About these data: all values are estimated by a machine-learned model of the named method and are neither calculated nor measured. Some random noise has been added.

Evaluating the binding energy (positive if they attract) (between neutral defects) for a pair made of a Cu interstitial and a Co atom occupying a Si lattice site in zinc blende Si<sub>0.5</sub>Ge<sub>0.5</sub> (F-43m, an ordered alloy) with ML-predicted HSE06 gives 2.4 eV.
In the ML-predicted HSE06 description of the dopant-decorated vacancy Mg3V in Ge, the vacancy-dopant cluster binding energy (amount by which the neutral cluster lies below all its isolated neutral parts) is about 3.67 eV.
Note on a defect pair of an interstitial C atom and an interstitial vanadium atom in Si (silicon): pairing energy (neutral pair from neutral constituents, energy released on pairing) with ML-predicted HSE06 is about 1.9 eV.
For the Co(i)-Fe(i) associate in zinc-blende SiGe (F-43m, ordered arrangement of the alloy atoms), the pair binding energy for neutral defects (positive if bound) at the ML-predicted HSE06 level of theory is 1.15 eV.
We consider a substitutional Al dopant neighboring a Ti interstitial defect (Al_Ge–Tiᵢ) in α-germanium, for which the ML-predicted HSE06 binding energy (positive if they attract) (between neutral defects) is 1.4 eV.
This section concerns an interstitial Na atom held at a dopant-vacancy complex of composition Al2V in diamond-cubic germanium (remark: all defects neutral), whose stepwise interstitial binding energy in ML-predicted HSE06 is 1.17 eV.
At the ML-predicted HSE06 level, the E_bind (neutral defects, energy cost of separating the pair) for a pair made of Sr at the Ge position and Ni at the Ge position in zincblende Si0.5Ge0.5 (F-43m, an ordered alloy) is 1.44 eV.
The binding energy (energy cost of separating the pair) for neutral defects for a Cu–Nb defect pair (Cu_i–Nb_i) in Si-I, according to ML-predicted HSE06, is about 0.6 eV.
Within the ML-predicted HSE06 approximation, the pair binding energy (neutral pair from neutral constituents, positive if bound) for the Cᵢ-Mnᵢ associate in Si takes the value 1.8 eV.
[ML-predicted HSE06] The binding energy (positive if they attract) (between neutral defects) for a pair made of scandium in an interstitial position and oxygen in an interstitial position (Scᵢ–Oᵢ) in diamond cubic Si (Fd3̄m) is 1.4 eV.
We report the ML-predicted HSE06 pair binding energy for neutral defects (> 0 is attractive) for the Pt–Al complex (Pt<sub>Ge</sub>–Al<sub>i</sub>) in zinc-blende SiGe (F-43m, #216, compositionally ordered alloy) as 2.1 eV.
Going by ML-predicted HSE06, the stepwise interstitial binding energy for the vacancy-dopant cluster Sb3V in α-Ge with W at an interstitial site attached (remark: all defects neutral) should be 1.7 eV.
The short answer is that the ML-predicted HSE06 E$_{bind}$ (> 0 is attractive) for neutral defects for Br on Si's site next to Y on Si's site in zinc-blende SiGe (F-43m, an ordered alloy) is 1.8 eV.
